All results below come from a machine-learned surrogate that estimates what the named method would give; none is a calculation or measurement. Some random noise has been added.

Entry for a defect pair of Ti on the Ce site and a Cl interstitial defect in ceria (CeO2) (Fm-3m, #225): surrogate HSE06 hybrid DFT pair binding energy (isolated defects minus complex) for neutral pair from neutral constituents = 3.3 eV.
The entry for Ag on Ga's site next to interstitial S in zinc-blende GaP (F-43m) records the surrogate HSE06 hybrid DFT binding energy for neutral defects (energy cost of separating the pair) as about 1.1 eV.
As for a substitutional carbon impurity at the oxygen site complexed with a scandium interstitial in beta-Ga₂O₃, the complex binding energy (neutral pair from neutral constituents, > 0 is attractive) with surrogate HSE06 hybrid DFT comes out at about 2.8 eV.
Applied to Sb(0001) bonded to NiSi(111) with 7.0e14 Cl atoms per square centimetre in between (remark: not checked against measurements), surrogate r2SCAN meta-GGA gives the film-substrate work of separation (including relaxation, with the impurity remaining on the surface where it is more stable) as 0.19 J/m².
In the surrogate HSE06 hybrid DFT description of Br substituting for Si next to C substituting for Ge in zinc-blende SiGe (an ordered alloy), the binding energy of the complex (positive = bound) for neutral pair from neutral constituents is about 1.2 eV.
Within the surrogate r2SCAN meta-GGA approximation, the work of separation (relaxed, with the impurity staying on whichever surface gives the lower energy) for the Cu(111)-on-LiTaO₃(10-10) interface carrying an amount of Mn equivalent to 0.79 ML (remark: not checked against measurements) takes the value about 1.49 J/m².
For Bi(0001) in contact with WO₃(-101) across an interface containing 9.7e14 atoms/cm² of S (remark: this method failed a lab check: a work of adhesion's change between two substrates), the work of separation after relaxation expected from surrogate r2SCAN+rVV10 is 0.23 J/m².
